Ta(100)/CoSn(10-10) junction, coincidence cell 2
functional: ML-r2SCAN+rVV10
remark: this method failed a lab check
work of separation: 3.94 J/m²

RbF(100)/SiGe(110) junction, coincidence cell 2
functional: ML-r2SCAN+rVV10
remark: this method failed a lab check
work of separation: 0.16 J/m²

MgAl2O4(100)/tetragonal GeO2(100) junction
functional: ML-r2SCAN+rVV10
remark: this method failed a lab check
work of separation: 2.13 J/m²

CdTe(110)/HfB2(10-11) junction
functional: ML-r2SCAN+rVV10
remark: this method failed a lab check
work of separation: 1.26 J/m²

t-HfO2(100)/Zn2SnO4(010) [spinel (110)] junction, coincidence cell 2
functional: ML-r2SCAN+rVV10
remark: this method failed a lab check
work of separation: 2.41 J/m²

Ga(100)/TiW(100) [bcc (100)] junction
functional: ML-r2SCAN+rVV10
remark: this method failed a lab check
work of separation: 3.59 J/m²

Nb2Se(001)/Ti5Si4(001) junction
functional: ML-r2SCAN+rVV10
remark: this method failed a lab check
work of separation: 2.10 J/m²

Cu3Sn(100)/CsCuO(110) junction
functional: ML-r2SCAN+rVV10
remark: this method failed a lab check
work of separation: 0.39 J/m²